Estimates for ideal, clean interfaces

When a ThSe2(100)/NaMgAs(001) stack is calculated with ML-estimated r²SCAN+rVV10, the work of interfacial separation is 0.4 J m⁻².

We ran ML-estimated r²SCAN+rVV10 on Cmcm CaAg(010) on Im-3m Na(110) and found that its work of interfacial separation is 0.6 J m⁻².

We ran ML-estimated r²SCAN+rVV10 on a Ti3AlC(100)/cubic CdSe(100) stack (remark: this method failed a lab check: work of separation) and found that its work of interfacial separation is 2.3 J m⁻².

When an Au(111)/CaMoO4(001) stack is calculated with ML-estimated r²SCAN+rVV10 (remark: this method failed a lab check: work of separation), the work of interfacial separation is 0.5 J m⁻².

We ran ML-estimated r²SCAN+rVV10 on a CuAl2(101)/tetragonal BaTiO3(100) stack (remark: this method failed a lab check: work of separation) and found that its work of interfacial separation is 1.5 J m⁻².

When a LaRu2(100)/Nb3B4(101) stack is calculated with ML-estimated r²SCAN+rVV10, the work of interfacial separation is 4.3 J m⁻².

When R-3c LaCuO3(10-14) on I-42m V3S(100) is calculated with ML-estimated r²SCAN+rVV10, the work of interfacial separation is 4.5 J m⁻².

We ran ML-estimated r²SCAN+rVV10 on an YCo5(11-21)/RuAs2(101) stack (remark: this method failed a lab check: work of separation) and found that its work of interfacial separation is 3.4 J m⁻².

We ran ML-estimated r²SCAN+rVV10 on an ErMg(110)/Zr3AlN(010) stack and found that its work of interfacial separation is 2.8 J m⁻².

When Cmcm CaAg(010) on Cmcm SrSn(010) is calculated with ML-estimated r²SCAN+rVV10, the work of interfacial separation is 0.9 J m⁻².

We ran ML-estimated r²SCAN+rVV10 on a Li(110)/Pt3Si(11-1) stack and found that its work of interfacial separation is 3 J m⁻².

When a V6Si5(010)/NbIr(101) stack is calculated with ML-estimated r²SCAN+rVV10, the work of interfacial separation is 4.5 J m⁻².

When Pm-3m SrTiO3(100) on F-43m AlAs(110) is calculated with ML-estimated r²SCAN+rVV10, the work of interfacial separation is 1 J m⁻².

When a RhTe(10-10)/HfN(100) stack is calculated with ML-estimated r²SCAN+rVV10, the work of interfacial separation is 1.6 J m⁻².

When MoB(110) (α-MoB structure) covered by CuZn(110) is calculated with ML-estimated r²SCAN+rVV10 (remark: this method has passed no lab check, and failed one on pairs that react), the work of separation (WoS) is 3.1 J m⁻².

We ran ML-estimated r²SCAN+rVV10 on a VNi3(101)/Ti3AlN(100) stack and found that its work of interfacial separation is 4.4 J m⁻².

We ran ML-estimated r²SCAN+rVV10 on a Mo2N(100)/Ni2Ge(101) stack and found that its work of interfacial separation is 3.7 J m⁻².

We ran ML-estimated r²SCAN+rVV10 on Al(001) on LiYF4(112) (scheelite structure) (remark: this method failed a lab check: a work of adhesion's change between two substrates) and found that its work of separation (WoS) is 0.3 J m⁻².

We ran ML-estimated r²SCAN+rVV10 on P-421m BaSe3(001) on Pca21 ZrO2(100) and found that its work of interfacial separation is 0.6 J m⁻².

We ran ML-estimated r²SCAN+rVV10 on Pm-3n V3Sn(100) on P-6m2 ZrTe(10-11) and found that its work of interfacial separation is 2.9 J m⁻².

When TiO2(101) (anatase structure) covered by Pt3Sn(111) is calculated with ML-estimated r²SCAN+rVV10 (remark: this method failed a lab check: a work of adhesion's change between two substrates), the work of separation (WoS) is 0.7 J m⁻².

When Fm-3m Al(100) on Fm-3m NiO(100) is calculated with ML-estimated r²SCAN+rVV10 (remark: this method failed a lab check: work of separation), the work of interfacial separation is 1.2 J m⁻².

We ran ML-estimated r²SCAN+rVV10 on a TmIn3(111)/Ru(0001) stack and found that its work of interfacial separation is 3.3 J m⁻².

When a TmAu(100)/Sr2Si(001) stack is calculated with ML-estimated r²SCAN+rVV10 (remark: this method failed a lab check: work of separation), the work of interfacial separation is 1.8 J m⁻².

When a BaI2(101)/cubic HfO2(110) stack is calculated with ML-estimated r²SCAN+rVV10, the work of interfacial separation is 0.7 J m⁻².

We ran ML-estimated r²SCAN+rVV10 on a SrSiO3(11-1)/ZnSb2O6(101) stack and found that its work of interfacial separation is 1.1 J m⁻².

We ran ML-estimated r²SCAN+rVV10 on a PtS(101)/BaS3(100) stack and found that its work of interfacial separation is 1.5 J m⁻².

We ran ML-estimated r²SCAN+rVV10 on P63/mmc Hf2S(0001) on P-4m2 AlInP2(112) [zincblende (110)] (remark: this method failed a lab check: work of separation) and found that its work of interfacial separation is 2.8 J m⁻².

When a HgIn(10-14)/Cu2CdSiS4(010) stack is calculated with ML-estimated r²SCAN+rVV10 (remark: this method failed a lab check: work of separation), the work of interfacial separation is 0.6 J m⁻².

When a ZnTe(110)/CuCrO2(1-102) stack is calculated with ML-estimated r²SCAN+rVV10, the work of interfacial separation is 0.8 J m⁻².

We ran ML-estimated r²SCAN+rVV10 on Cmcm NbB(010) on Pnnm Zr2Se(100) and found that its work of interfacial separation is 2.8 J m⁻².

When a Ru(10-11)/Mo5Si3(101) stack is calculated with ML-estimated r²SCAN+rVV10, the work of interfacial separation is 5.3 J m⁻².